Estimates for ideal, clean interfaces

| Crystal | Theory | Remark | Interface separation energy [J/m2] |
|---|---|---|---|
| cubic BaMoO3 (100)/Heusler Co2MnSn (100) junction | ML-estimated r2SCAN+rVV10 | - | 3.83 |
| tetragonal Ta2Si (112)/hexagonal Ta5N6 (0001) junction | ML-estimated r2SCAN+rVV10 | - | 3.91 |
| Cu3Au-type PaIr3 (111)/cubic CsF (100) junction | ML-estimated r2SCAN+rVV10 | this method failed a lab check: work of separation | 1.02 |
| P63/mmc Cd(0001) on I41/amd Sn(110) | ML-estimated r2SCAN+rVV10 | - | 0.96 |